Estimates from a network trained on simulations for materials that may not exist (not simulated directly):

PtAu2Bi2 [Pmmn] was studied in ML-r2SCAN, where its Drude plasma frequency equals 4.9 eV.

the a-SiO2/a-HfO2 heterostructure with a ternary oxide interlayer of 50 cation% Al and 50 cation% Yb at a cation sheet density of 10.9×10¹⁴ cm⁻² was studied in ML-r2SCAN (remark: a learned potential made the glass; this method failed a lab check; the HfO2 is largely crystalline), where its change in threshold voltage equals -0.08 V.

YAg2SbSe4 [P2/m] was studied in ML-r2SCAN, where its electronic dielectric constant equals 15.

Within ML-r2SCAN, a (310) slab of KNi4Ga4 [I422] is found to have a surface formation energy of 0.9 J m⁻².

a Si0.15625Ge0.84375/Si0.875Ge0.125 heterostructure (substrate: MgS0.45Se0.55(001)) was studied in ML-HSE06 with spin–orbit coupling (remark: this method failed a lab check), where its valence band offset (first layer relative to the second layer) equals 0.4 eV.

Within ML-HSE06, Cr_Al in AlSb [P63mc] (remark: further charges may be stable) is found to have a (0/-) defect level above the top of the valence band of 0.5 eV.

Within ML-r²SCAN+rVV10, Pd(001) on ThO2(111) (fluorite structure) (remark: this method failed a lab check) is found to have an interface separation energy of 1.4 J m⁻².

Within ML-r2SCAN, Mo6B [Fddd] is found to have a compression modulus of 278 GPa.